# Learned estimates of DFT results for known or invented materials

When CaMgSe2 in Fd-3m is calculated with ML-r2SCAN+rVV10, the shear modulus is 39 GPa. We ran ML-r2SCAN+U on SrIn2Ag2P2O12 in P21/c and found that its shear modulus is 42 GPa. We ran ML-r2SCAN+rVV10 on BaSn2S3 in C2/c and found that its shear modulus is 16 GPa. When Mn2Al2FeReSiW in P4/nmm is calculated with ML-r²SCAN, the shear modulus is 108 GPa. We ran ML-r²SCAN on MnGa2F8 in I422 and found that its shear modulus is 35 GPa. We ran ML-r²SCAN on Nb3Ga2B4 in Immm and found that its shear modulus is 145 GPa. We ran ML-r²SCAN on AuPt7 in Fm-3m and found that its shear modulus is 54 GPa. We ran ML-r2SCAN+rVV10 on Ba9ScBi3Au5 in P4mm and found that its shear modulus is 16 GPa. When Pt6Ge2B in P-62m is calculated with ML-r²SCAN, the shear modulus is 40 GPa. When Rh2CoGe in I4/mmm is calculated with ML-r²SCAN, the shear modulus is 84 GPa. We ran ML-r²SCAN on Sr2ScCuSnP3 in P-6m2 and found that its shear modulus is 37 GPa. We ran ML-r²SCAN on Mo4GaGeN2 in P-6m2 and found that its shear modulus is 87 GPa. We ran ML-r2SCAN+U on Ca2SiTaO6 in P-1 and found that its shear modulus is 72 GPa. We ran ML-r²SCAN on Mn3Cd8Mo9S32 in P42/mmc and found that its shear modulus is 23 GPa. When BaSrHg2Ir2O12 in C2 is calculated with ML-r²SCAN, the shear modulus is 21 GPa. We ran ML-r²SCAN on Sc3AuZn2 in P4/mmm and found that its shear modulus is 47 GPa. When Zr2Pd3Zn in P4mm is calculated with ML-r²SCAN, the shear modulus is 49 GPa. We ran ML-r2SCAN+rVV10 on LiCaBeIn2SbTe4 in P1 and found that its shear modulus is 19 GPa. When Bi2Ge(SeO3)4 in P21/c is calculated with ML-r²SCAN, the shear modulus is 27 GPa. We ran ML-r²SCAN on ZrO(SO4) in Pnma and found that its shear modulus is 43 GPa. We ran ML-r²SCAN on Fe2Rh2Sb in C2 and found that its shear modulus is 51 GPa. We ran ML-r2SCAN+rVV10 on Ni4Ga3Sb in Im-3m and found that its shear modulus is 34 GPa. When YTi2Co3 in P4/mmm is calculated with ML-r²SCAN, the shear modulus is 72 GPa. We ran ML-r²SCAN on TiIrBe2 in I4/mmm and found that its shear modulus is 77 GPa.